Q: What does ML-r²SCAN give for a V_Ag[0] center in AgAsS in Pnma (Ag-rich regime)?
A: The formation energy is 0.23 eV.

Q: What does ML-r²SCAN give for a V_Y[0] center in MgO6PdY2 in R-3 (Y-rich regime)?
A: The formation energy is 13.01 eV.

Q: What does ML-r²SCAN give for a V_Fe[0] center in Co10CuFe27 in Cmmm (Fe-rich regime)?
A: The formation energy is 1.76 eV.

Q: What does ML-HSE give for a V_Se[0] center in CdHgMg2Se4 in I-42m (Se-rich regime)?
A: The formation energy is 2.52 eV.

Task: estimate the ML-r²SCAN result for a V_Pd[0] center in MoO4Pd in C2/c (Pd-rich regime).
Answer: formation energy 2.42 eV

Q: What does ML-r2SCAN+rVV10 give for a V_N[0] center in N in R-3m (N-rich regime)?
A: The formation energy is 1.92 eV.

Task: estimate the ML-r2SCAN+rVV10 result for a V_S[0] center in S2Sc2Se in C2/m (S-rich regime).
Answer: formation energy 4.15 eV

Task: estimate the ML-r²SCAN result for a V_O[0] center in Gd8O13Pb in R-3m (O-rich regime).
Answer: formation energy 5.65 eV

Q: What does ML-r2SCAN+rVV10 give for a V_Te[0] center in AgAlTe2 in I-42d (Te-rich regime)?
A: The formation energy is 2.74 eV.

Q: What does ML-r²SCAN give for a V_Sn[0] center in MoO48SnSr23W7 in P-1 (Sn-rich regime)?
A: The formation energy is 1.13 eV.

Task: estimate the ML-r²SCAN result for a neutral Mn vacancy in MnFeGe in Pnma (Mn-rich).
Answer: formation energy 1.22 eV

Task: estimate the ML-r2SCAN+rVV10 result for a V_K[0] center in Ho3K4ScSe8 in R-3m (K-rich regime).
Answer: formation energy 3.37 eV

Task: estimate the ML-r²SCAN result for a V_N[0] center in BaNY in P4/nmm (N-rich regime).
Answer: formation energy 3.56 eV

Q: What does ML-r²SCAN give for a V_Pt[0] center in Pt4Si4Sr in I422 (Pt-rich regime)?
A: The formation energy is 2.22 eV.

Q: What does ML-r2SCAN+rVV10 give for a V_Se[0] center in HfRb2Se3 in C2/m (Se-rich regime)?
A: The formation energy is 4.47 eV.

Task: estimate the ML-r²SCAN result for a V_B[0] center in B2O6SnSr in R-3 (B-rich regime).
Answer: formation energy 9.94 eV

Q: What does ML-r²SCAN give for a V_O[0] center in Ga2O5Si in P6_3/mmc (O-rich regime)?
A: The formation energy is 4.74 eV.

Task: estimate the ML-r2SCAN+rVV10 result for a neutral Hg vacancy in Ca2HgZr in Fm-3m (Hg-rich).
Answer: formation energy 1.80 eV

Task: estimate the ML-r2SCAN+rVV10 result for a V_Te[0] center in Ag2Ga2InLiTe6 in P222 (Te-rich regime).
Answer: formation energy 2.03 eV

Q: What does ML-r²SCAN give for a V_O[0] center in H3O3Yb in R-3 (O-rich regime)?
A: The formation energy is 2.89 eV.

Task: estimate the ML-r²SCAN result for a V_O[0] center in Bi7Ge3O20 in C2/c (O-rich regime).
Answer: formation energy -0.07 eV

Task: estimate the ML-r²SCAN result for a V_Ag[0] center in AgF4Rb3 in Pmn2_1 (Ag-rich regime).
Answer: formation energy 0.86 eV

Task: estimate the ML-r²SCAN result for a neutral N vacancy in V2PdN in Pmmn (N-rich).
Answer: formation energy 3.23 eV

Task: estimate the ML-r²SCAN result for a V_Am[0] center in AmAs3Eu4O10 in Cm (Am-rich regime).
Answer: formation energy 4.19 eV

Q: What does ML-r2SCAN+rVV10 give for a neutral Te vacancy in K7Hg4TlTe4 in P-43m (Te-rich)?
A: The formation energy is 3.27 eV.

Task: estimate the ML-r2SCAN+rVV10 result for a V_Ca[0] center in Ca8ClSb5 in I-4 (Ca-rich regime).
Answer: formation energy 3.04 eV

Q: What does ML-r²SCAN give for a V_Be[0] center in ordered BeS0.6Se0.4 in I-4m2 (Be-rich regime)?
A: The formation energy is 4.11 eV.

Q: What does ML-r²SCAN give for a V_N[0] center in AsBa3N in P4/mbm (N-rich regime)?
A: The formation energy is 1.66 eV.

Task: estimate the ML-r²SCAN result for a neutral O vacancy in Ra2AcNbO6 in C2/m (O-rich).
Answer: formation energy 6.42 eV

Q: What does ML-r²SCAN give for a neutral N vacancy in Si3B7As3N7 in P3 (N-rich)?
A: The formation energy is 7.75 eV.

Q: What does ML-r²SCAN give for a V_Ta[0] center in FeSiTa in Pnma (Ta-rich regime)?
A: The formation energy is 2.89 eV.

Task: estimate the ML-r²SCAN result for a V_O[0] center in Mg3O6Te in R3 (O-rich regime).
Answer: formation energy 3.76 eV